Estimated by a model fitted to DFT

{"compound": "P63/mmc Mg(0001) on I4/mmm TiAl3(112)", "method": "ML-predicted r²SCAN+rVV10", "work per unit area to separate the interface into two free surfaces [J/m^2]": 1.8}
{"compound": "orthorhombic Pd₃Te₂(021)/orthorhombic MoP₂(010) interface", "method": "ML-predicted r²SCAN+rVV10", "work per unit area to separate the interface into two free surfaces [J/m^2]": 1.7}
{"compound": "B₂₇-TiB(101)/tetragonal Hf₅Te₄(110) interface", "method": "ML-predicted r²SCAN+rVV10", "work per unit area to separate the interface into two free surfaces [J/m^2]": 2.1}
{"compound": "L10 NbIr(101)/L12 NbIr₃(100) interface", "method": "ML-predicted r²SCAN+rVV10", "work per unit area to separate the interface into two free surfaces [J/m^2]": 5.5}
{"compound": "Al(001) in contact with TiSi(001) (FeB type)", "method": "ML-predicted r²SCAN+rVV10", "remark": "this method has passed no lab check, and failed one on pairs that react", "reversible work per unit area to separate the interface into two free surfaces [J/m^2]": 2.2}
{"compound": "tetragonal HfSiS(001)/hexagonal MoN(10-10) interface", "method": "ML-predicted r²SCAN+rVV10", "work per unit area to separate the interface into two free surfaces [J/m^2]": 1.2}
{"compound": "cubic MgAl₂O₄(100)/orthorhombic Rb₂Se₃(010) interface", "method": "ML-predicted r²SCAN+rVV10", "work per unit area to separate the interface into two free surfaces [J/m^2]": 0.7}
{"compound": "orthorhombic PdSi(011)/cubic HfRu(110) interface", "method": "ML-predicted r²SCAN+rVV10", "work per unit area to separate the interface into two free surfaces [J/m^2]": 3.7}
{"compound": "orthorhombic KAs(001)/cubic SiC₂N₄(100) interface", "method": "ML-predicted r²SCAN+rVV10", "work per unit area to separate the interface into two free surfaces [J/m^2]": 1}
{"compound": "orthorhombic CsO(010)/NaCl-type LiH(100) interface", "method": "ML-predicted r²SCAN+rVV10", "work per unit area to separate the interface into two free surfaces [J/m^2]": 0.3}
{"compound": "hexagonal HfB₂(10-11)/orthorhombic FeSe₂(001) interface", "method": "ML-predicted r²SCAN+rVV10", "remark": "this method failed a lab check: work of separation", "work per unit area to separate the interface into two free surfaces [J/m^2]": 2.2}
{"compound": "cubic La(111)/rhombohedral YOF(01-12) interface", "method": "ML-predicted r²SCAN+rVV10", "remark": "this method failed a lab check: work of separation", "work per unit area to separate the interface into two free surfaces [J/m^2]": 1.4}
{"compound": "Ca(111) in contact with Ti-terminated Ti₂AlN(0001) (211 MAX type)", "method": "ML-predicted r²SCAN+rVV10", "remark": "this method has passed no lab check, and failed one on pairs that react", "reversible work per unit area to separate the interface into two free surfaces [J/m^2]": 2.4}
{"compound": "chalcopyrite-type CuPN₂(101)/tetragonal GeO₂(100) interface", "method": "ML-predicted r²SCAN+rVV10", "work per unit area to separate the interface into two free surfaces [J/m^2]": 1.2}
{"compound": "C2/m MgV2O6(001) on Fddd RuGa2(001)", "method": "ML-predicted r²SCAN+rVV10", "work per unit area to separate the interface into two free surfaces [J/m^2]": 1.3}
{"compound": "Fm-3m Ag(100) on P42/nmc HgI2(001)", "method": "ML-predicted r²SCAN+rVV10", "remark": "this method failed a lab check: work of separation", "work per unit area to separate the interface into two free surfaces [J/m^2]": 0.5}
{"compound": "Ni(001) in contact with YAlO₃(100) (orthorhombic perovskite type)", "method": "ML-predicted r²SCAN+rVV10", "remark": "this method failed a lab check: a work of adhesion's change between two substrates", "reversible work per unit area to separate the interface into two free surfaces [J/m^2]": 1.8}
{"compound": "delafossite PtCoO₂(0001)/cubic SrTl(111) interface", "method": "ML-predicted r²SCAN+rVV10", "work per unit area to separate the interface into two free surfaces [J/m^2]": 3.5}
{"compound": "hexagonal La(0001)/orthorhombic HfSi(001) interface", "method": "ML-predicted r²SCAN+rVV10", "work per unit area to separate the interface into two free surfaces [J/m^2]": 2.5}
{"compound": "Pm-3m VRh3(110) on P-421c Pd4S(100)", "method": "ML-predicted r²SCAN+rVV10", "work per unit area to separate the interface into two free surfaces [J/m^2]": 4.3}
{"compound": "cubic BaF₂(111)/orthorhombic SrGa₂Te₄(110) interface", "method": "ML-predicted r²SCAN+rVV10", "work per unit area to separate the interface into two free surfaces [J/m^2]": 0.4}
{"compound": "face-centered cubic Ni(111)/half-Heusler TaRuSb(110) interface", "method": "ML-predicted r²SCAN+rVV10", "remark": "this method failed a lab check: work of separation", "work per unit area to separate the interface into two free surfaces [J/m^2]": 3.9}
{"compound": "cubic SrMg(100)/hexagonal SrCuAs(10-10) interface", "method": "ML-predicted r²SCAN+rVV10", "remark": "this method failed a lab check: work of separation", "work per unit area to separate the interface into two free surfaces [J/m^2]": 1.4}
{"compound": "L12 ScRh₃(100)/cubic CaO(100) interface", "method": "ML-predicted r²SCAN+rVV10", "remark": "this method failed a lab check: work of separation", "work per unit area to separate the interface into two free surfaces [J/m^2]": 1.2}
{"compound": "rhombohedral Ga₂O₃(0001)/rhombohedral Bi₂GeTe₄(0001) interface", "method": "ML-predicted r²SCAN+rVV10", "work per unit area to separate the interface into two free surfaces [J/m^2]": 0.4}
{"compound": "pyrochlore La₂Zr₂O₇(110)/orthorhombic Sc₂Se₃(001) interface", "method": "ML-predicted r²SCAN+rVV10", "work per unit area to separate the interface into two free surfaces [J/m^2]": 0.7}
{"compound": "fcc Rh(111)/orthorhombic Fe₃Al₂Si₄(001) interface", "method": "ML-predicted r²SCAN+rVV10", "work per unit area to separate the interface into two free surfaces [J/m^2]": 5.1}
{"compound": "TiSi2-type RuAl₂(001)/fluorite ThO₂(111) interface", "method": "ML-predicted r²SCAN+rVV10", "work per unit area to separate the interface into two free surfaces [J/m^2]": 1}
{"compound": "tetragonal Pt₃Ge(112)/cubic Laves phase YPt₂(110) interface", "method": "ML-predicted r²SCAN+rVV10", "work per unit area to separate the interface into two free surfaces [J/m^2]": 4.2}
{"compound": "P2/c InTaO4(110) on Fm-3m CdF2(110)", "method": "ML-predicted r²SCAN+rVV10", "work per unit area to separate the interface into two free surfaces [J/m^2]": 2}
{"compound": "monoclinic TaSe₃(001)/hexagonal Ti(0001) interface", "method": "ML-predicted r²SCAN+rVV10", "work per unit area to separate the interface into two free surfaces [J/m^2]": 3}
{"compound": "P6/mmm TiB2(0001) on I4/mmm Pt2Si(112)", "method": "ML-predicted r²SCAN+rVV10", "work per unit area to separate the interface into two free surfaces [J/m^2]": 4.8}